A fitted model's guesses for materials that may not exist (not calculations).

## HgSc2S4 (Fd-3m), Hg on S's site
ML-r2SCAN+rVV10 with HSE06 band edges results
remark: further charges may be stable
(+/0) donor level above the valence band: 1.18 eV

## Cd3HgSe4 (P-43m, No. 215), native cadmium interstitial
ML-r2SCAN+rVV10 with HSE06 band edges results
remark: further charges may be stable
(+/0) donor level above the valence band: 1.09 eV

## Hf3ZrS8 (R-3m), Mn on Hf's site
ML-HSE results
remark: further charges may be stable
(+/0) donor level above the valence band: 0.01 eV

## L-Mg2NF, vanadium substitutional on magnesium
ML-DD-RSH-CAM results
remark: further charges may be stable
(+/0) donor level above the valence band: 3.22 eV

## Sc2La2SrO7 (P42/mnm, No. 136), oxygen-site vacancy
ML-r2SCAN with HSE06 band edges results
remark: further charges may be stable
(+/0) donor level above the valence band: 4.19 eV

## ZrInAgS4 (Imma, No. 74), sulfur-site vacancy
ML-HSE results
remark: further charges may be stable
(+/0) donor level above the valence band: 1.32 eV

## SiSeS (P21/c, No. 14), fluorine substitutional on sulfur
ML-r2SCAN+rVV10 with HSE06 band edges results
remark: further charges may be stable
(+/0) donor level above the valence band: 1.56 eV

## Sc3LaO6 (P21/m, No. 11), oxygen-site vacancy
ML-HSE results
remark: further charges may be stable
(+/0) donor level above the valence band: 4.05 eV

## SrZnO2 (Pnma), Al on Zn's site
ML-DD-RSH-CAM results
remark: further charges may be stable
(+/0) donor level above the valence band: 5.34 eV

## Zr3Er4O12 (P-1, No. 2), zirconium-site vacancy
ML-r2SCAN with HSE06 band edges results
remark: further charges may be stable; 4f levels left out
(+/0) donor level above the valence band: 1.23 eV

## ZnMg3S4 (P-43m, No. 215), cobalt substitutional on zinc
ML-HSE results
remark: further charges may be stable
(+/0) donor level above the valence band: 0.31 eV

## K5In3F14 (P4/mnc), F vacancy
ML-DD-RSH-CAM results
remark: further charges may be stable
(+/0) donor level above the valence band: 8.43 eV

## GaZnF5 (C2221, No. 20), native fluorine interstitial
ML-r2SCAN with HSE06 band edges results
remark: further charges may be stable
(+/0) donor level above the valence band: 1.20 eV

## CaAlO4B (Ccc2, No. 37), lanthanum substitutional on calcium
ML-HSE results
remark: further charges may be stable
(+/0) donor level above the valence band: 6.00 eV

## Al2InP3 (Cc, No. 9), antisite phosphorus on the indium sublattice
ML-HSE results
remark: further charges may be stable
(+/0) donor level above the valence band: 1.39 eV

## zirconia (Pbca, No. 61), interstitial hydrogen
ML-r2SCAN with HSE06 band edges results
remark: further charges may be stable
(+/0) donor level above the valence band: 4.28 eV

## TiSn3O8 (I-42m, No. 121), interstitial hydrogen
ML-HSE results
remark: further charges may be stable
(+/0) donor level above the valence band: 3.57 eV

## β-Zr2N2S, nitrogen-site vacancy
ML-DD-RSH-CAM results
remark: further charges may be stable
(+/0) donor level above the valence band: 1.45 eV

## Ti4CaSr3O12 (Pm, No. 6), chlorine substitutional on oxygen
ML-r2SCAN with HSE06 band edges results
remark: further charges may be stable
(+/0) donor level above the valence band: 3.61 eV

## IrPS (P213, No. 198), bromine substitutional on sulfur
ML-DD-RSH-CAM results
remark: further charges may be stable
(+/0) donor level above the valence band: 2.31 eV

## RhSb2 (P21/c), Te on Sb's site
ML-r2SCAN with HSE06 band edges results
remark: further charges may be stable
(+/0) donor level above the valence band: 0.20 eV

## Ga7SbSe20 (Cm, No. 8), neodymium substitutional on gallium
ML-DD-RSH-CAM results
remark: further charges may be stable; 4f levels left out
(+/0) donor level above the valence band: 0.42 eV

## Bi2GdO4I (P4/mmm, No. 123), zirconium substitutional on gadolinium
ML-HSE results
remark: further charges may be stable
(+/0) donor level above the valence band: 2.12 eV

## C2AS (P212121, No. 19), native oxygen interstitial
ML-HSE results
remark: further charges may be stable
(+/0) donor level above the valence band: 1.02 eV

## CdMg5O6 (C2/m, No. 12), oxygen-site vacancy
ML-DD-RSH-CAM results
remark: further charges may be stable
(+/0) donor level above the valence band: 3.95 eV

## hafnium disulfide (P-3m1, No. 164), niobium substitutional on hafnium
ML-HSE results
remark: further charges may be stable
(+/0) donor level above the valence band: 0.97 eV

## Nb3Sb2Te5 (I-43m), I on Te's site
ML-r2SCAN with HSE06 band edges results
remark: further charges may be stable
(+/0) donor level above the valence band: 1.25 eV

## FeIn7O12 (C2/c, No. 15), oxygen-site vacancy
ML-HSE results
remark: further charges may be stable
(+/0) donor level above the valence band: 2.53 eV

## Cu3InTiS4 (P21/m), interstitial S
ML-HSE results
remark: further charges may be stable
(+/0) donor level above the valence band: 0.19 eV

## lead titanate (I4/m, No. 87), aluminum substitutional on titanium
ML-r2SCAN with HSE06 band edges results
remark: further charges may be stable
(+/0) donor level above the valence band: 0.60 eV

## FeSi4As4 (P1), Se on As's site
ML-r2SCAN with HSE06 band edges results
remark: further charges may be stable
(+/0) donor level above the valence band: 1.69 eV

## C8H7NO2 (P21, No. 4), oxygen-site vacancy
ML-DD-RSH-CAM results
remark: further charges may be stable
(+/0) donor level above the valence band: 1.27 eV